(001)-oriented Sr$_{5}$ZnO$_{6}$ surface (space group #1) | ML-r²SCAN+rVV10 | E$_{vac}$ − E$_{VBM}$: 3.77 eV
PtSnSe (space group #29), F$_{\mathrm{Se}}$ | ML-r²SCAN with HSE06 band edges (remark: further charges may be stable) | transition level ε(0/1-) measured from the VBM: 0.65 eV
cubic Mg$_{3}$NF$_{3}$(100) on top of monoclinic TiS$_{3}$(10$\bar{1}$) | ML-r²SCAN+rVV10 (remark: this method failed a lab check) | separation work: 0.48 J m⁻²
zircon-type TaBO$_{4}$(100) on top of tetragonal ZrO$_{2}$(100), lattice match 2 | ML-r²SCAN+rVV10 (remark: this method failed a lab check) | separation work: 1.49 J m⁻²
RaAl$_{2}$S$_{4}$ (space group #66) | ML-DFT-HSE06 | estimated band gap: 4.77 eV
crystalline Ti3Nb on amorphous HfO2 with 7 O/nm² between them | ML-DFT-r2SCAN (remark: a learned potential made the glass; this method failed a lab check) | effective metal work function: 3.74 eV
amorphous Ge28S54Se18 | ML-r²SCAN+rVV10 (remark: a learned potential made the glass) | mass per unit volume: 2.95 g/cc
PtMn/Al$_{2}$O$_{3}$ interface, interfacial oxygen 2 nm⁻² | ML-DFT-r2SCAN (remark: a learned potential made the glass) | unrelaxed W$_{sep}$: 2.05 J m⁻²
PtCa (space group P63/mmc) | ML-r²SCAN, quasi-harmonic to first order | average linear CTE at room temperature (r2SCAN): 13.3 ppm/K
(112)-oriented SrYMgTaO$_{6}$ surface (space group #2), from the bulk band edges | ML-DFT-HSE06 | E$_{vac}$ − E$_{VBM}$: 7.69 eV
Ca$_{2}$TiFe$_{3}$Ge$_{2}$N$_{7}$ (space group #157), neutral V$_{\mathrm{N}}$, N-rich | ML-DFT-r2SCAN | formation energy: 1.16 eV
(20$\bar{2}$1)-oriented Cr$_{5}$Ni$_{6}$Sn$_{3}$Te$_{3}$P$_{3}$ surface (space group #187) | ML-RPBE | E$_{ads}$ of CO (RPBE): -1.37 eV